ML estimates for known or invented materials (not first-principles results).

With ML-r²SCAN, we obtain for Sb3Sr on amorphous Al2O3 (remark: a learned potential made the glass) a unrelaxed work of separation of 1.05 J/m².

Calculations on crystalline Zr3NbN4 on amorphous ZrO2 with ML-r²SCAN (remark: a learned potential made the glass) yield a unrelaxed work of separation of 2.55 J/m².

With ML-r²SCAN, we obtain for AgTc on amorphous SiO2 (remark: a learned potential made the glass) a unrelaxed work of separation of 0.25 J/m².

Calculations on LuSn on a-SiO<sub>2</sub> with ML-r²SCAN (remark: a learned potential made the glass) yield a unrelaxed work of separation of 1.26 J/m².

With ML-r²SCAN, we obtain for Cu3Tl on amorphous SiO2 (remark: a learned potential made the glass) a unrelaxed work of separation of 0.09 J/m².

Calculations on crystalline Hf3Ta on amorphous Al2O3 with 7 O/nm² between them with ML-r²SCAN (remark: a learned potential made the glass) yield a unrelaxed work of separation of 2.31 J/m².

With ML-r²SCAN, we obtain for ZnY on a-ZrO<sub>2</sub> (remark: a learned potential made the glass) a unrelaxed work of separation of 3.81 J/m².

With ML-r²SCAN, we obtain for CuPt on a-SiO<sub>2</sub> (remark: a learned potential made the glass) a unrelaxed work of separation of 0.53 J/m².

With ML-r²SCAN, we obtain for Re<sub>3</sub>Hf on a-HfO<sub>2</sub>, interfacial oxygen 7 nm⁻² (remark: a learned potential made the glass) a unrelaxed work of separation of 3.53 J/m².

Calculations on NiSr on a-ZrO<sub>2</sub> with ML-r²SCAN (remark: a learned potential made the glass) yield a unrelaxed work of separation of 2.52 J/m².

With ML-r²SCAN, we obtain for Mg<sub>3</sub>Fe on a-Al<sub>2</sub>O<sub>3</sub> (remark: a learned potential made the glass) a unrelaxed work of separation of 1.51 J/m².

With ML-r²SCAN, we obtain for CoTi on a-ZrO<sub>2</sub>, interfacial oxygen 2 nm⁻² (remark: a learned potential made the glass) a unrelaxed work of separation of 3.96 J/m².

With ML-r²SCAN, we obtain for HfPt on a-Al<sub>2</sub>O<sub>3</sub>, interfacial oxygen 4.5 nm⁻² (remark: a learned potential made the glass) a unrelaxed work of separation of 3.54 J/m².

With ML-r²SCAN, we obtain for largely disordered Ti<sub>3</sub>Pt on a-ZrO<sub>2</sub> (remark: a learned potential made the glass) a unrelaxed work of separation of 4.54 J/m².

With ML-r²SCAN, we obtain for AuOs on a-Al<sub>2</sub>O<sub>3</sub> (remark: a learned potential made the glass) a unrelaxed work of separation of 0.56 J/m².

With ML-r²SCAN, we obtain for Ag<sub>3</sub>Pt on a-HfSiO<sub>4</sub> (remark: a learned potential made the glass) a unrelaxed work of separation of 0.45 J/m².